Estimates for ideal, clean interfaces

Task: estimate the surrogate r²SCAN+rVV10 result for tetragonal CoSn2(100) with a hexagonal Ru(10-11) overlayer.
Answer: work of separation per unit area 2.8 J m-2